At the ML-r2SCAN+D4 level, the (010) surface of Mn3FeS4 [Pmn21] shows a valence band maximum below the vacuum level of 5.28 eV. According to ML-DFT-r2SCAN, non-crystalline In-Al-Zr-O (cation ratio In:Al:Zr = 67:20:13) (remark: a learned potential made the glass) has a DC dielectric constant of 15.8. According to ML-DFT-r2SCAN, the Ir-Hf-Sn compound Ir2HfSn [F-43m] has a ħω_p of 3.75 eV. According to ML-HSE06 on a learned potential's paths, Ba migration by the interstitial mechanism in Ba3Sn2O7 [Cmcm] (charge: 2, path: the easiest) has a migration barrier of 1.00 eV. At the ML-r2SCAN with hybrid band edges level, the amorphous Pt0.7Ge0.3O2/gallium nitride interface (remark: a learned potential made the glass; this method failed a lab check) shows a conduction band step from GaN to Pt0.7Ge0.3O2 of 0.87 eV. According to ML-r2SCAN with HSE06 band edges, the vanadium diboride/indium arsenide (110) interface (remark: this method failed a lab check) has an electron barrier height of -0.58 eV. According to ML-DFT-r2SCAN, non-crystalline Si0.398C0.602:H (17 at.% H, density 2.339 g/cm³) (remark: a learned potential made the glass) has a DC dielectric constant of 9.1. At the ML-r2SCAN+rVV10 level, a Cmc21 barium magnesium fluoride (010)/Pm-3m iron rhodium (111) junction (remark: this method failed a lab check) shows a work per unit area to separate the interface into two free surfaces of 0.85 J/m^2. At the ML-r2SCAN+D3 level, non-crystalline germanium-silicon-tellurium (20 at.% Ge, 11 at.% Si and 69 at.% Te) (remark: a learned potential made the glass) shows an E_form of 0.05 eV/atom. At the ML-DFT-HSE06 level, a neutral O vacancy in NaSmUO5 [P-1] (O-rich) shows a formation energy of 4.00 eV. At the ML-DFT-r2SCAN level, CuPtTeO6 [C2/c] (remark: without LO-TO splitting) shows a maximum zone-center phonon frequency (no LO-TO splitting) of 669 cm⁻¹. At the ML-DFT-r2SCAN level, Ni3Co/amorphous zirconia (remark: a learned potential made the glass) shows a work of adhesion Wad for rigid separation of 1.95 J/m^2. At the ML-DFT-r2SCAN level, Rb3SrAlBO4F3 [C2/c] (remark: without LO-TO splitting) shows a maximum zone-center phonon frequency (no LO-TO splitting) of 1285 cm⁻¹. According to ML-r2SCAN+rVV10 with HSE06 band edges, antisite Se on the Mg sublattice in mercury magnesium selenide HgMg2Se3 [Cc] (remark: further charges may be stable) has a (+/0) defect level above the top of the valence band of 0.84 eV. According to ML-r2SCAN+rVV10 with HSE06 band edges, molybdenum(111)/phosphorene monolayer (remark: this method failed a lab check) has an electron barrier height of 0.85 eV. According to ML-r2SCAN+rVV10, ruthenium(0001) deposited on lanthanum gallate (010) (orthorhombic perovskite structure) (remark: this method failed a lab check) has a reversible work per unit area to separate the interface into two free surfaces of 2.43 J/m^2. At the ML-DFT-r2SCAN level, the Th-Pd-Ga compound ThPdGa [P-62m] shows a resistivity ρ at 300 K of 45.5 uOhm cm. At the ML-DFT-r2SCAN level, Ta3Ni8Al [P3m1] shows a predicted bandgap of 0.00 eV. At the ML-r2SCAN+rVV10 level, Ge2Sb2S5 [C2/m] shows a bulk modulus of 25.8 GPa. At the ML-DFT-r2SCAN level, the lithium strontium phosphide LiSrP [P63/mmc] shows an ε∞ (r2SCAN) of 6.94. According to ML-DFT-r2SCAN, the (10-12) surface of BaTa2O6 [P63/mcm] (from the bulk band edges) has a valence band maximum below the vacuum level of 7.45 eV. According to ML-DFT-r2SCAN, the copper indium hafnium selenide CuInHfSe4 [Imma] has a G of 27.9 GPa. According to ML-r2SCAN+rVV10, a P-4m2 HgCdTe2(001) [zincblende (100)]/I4/mmm Rb2CaH4(001) junction (remark: this method failed a lab check) has a work per unit area to separate the interface into two free surfaces of 0.35 J/m^2. At the ML-DFT-HSE06 level, an O dopant on a N site in tin nitride Sn3N4 [Fd-3m] (remark: further charges may be stable) shows a (+/0) defect level above the top of the valence band of 1.61 eV. According to ML-DFT-PBEsol, the (010) facet of Hf-Cu-Re-Ir compound HfCuRe3Ir3 [Fmm2] has a surface formation energy of 2.67 J/m^2. According to ML-r2SCAN with hybrid band edges, amorphous Zn0.9Dy0.1O1.05 on GaN (remark: a learned potential made the glass; this method failed a lab check; 4f levels left out) has a conduction band step from GaN to Zn0.9Dy0.1O1.05 of -0.57 eV. At the ML-DFT-r2SCAN level, Zr2TiGeO8 [P-31m] shows an isotopically pure average lattice thermal conductivity at room temperature (r2SCAN, BTE) of 5.9 W m-1 K-1. According to ML-DFT-r2SCAN, an amorphous SiO2/HfO2 stack with a layer of cerium oxide at a cation areal density of 3.6×10¹⁴ cm⁻² (remark: a learned potential made the glass; this method failed a lab check; the HfO2 is largely crystalline) has a threshold-voltage change (ΔVTH) of -0.486 V. At the ML-r2SCAN+rVV10 level, non-crystalline Si0.526C0.175N0.298:H (43 at.% H, density 2.273 g/cm³) (remark: a learned potential made the glass) shows a modulus of elasticity of 114 GPa. At the ML-DFT-HSE06 level, MnGeF6 [Fm-3m] shows a predicted bandgap of 4.89 eV. At the ML-DFT-r2SCAN level, NiGd2PtO6 [P21/c] shows a hole effective mass of 2.24 m₀. According to ML-r2SCAN+rVV10, I4/mcm BaTe2(101) on P-3m1 HfS2(0001) (remark: this method failed a lab check) has a work per unit area to separate the interface into two free surfaces of 0.36 J/m^2.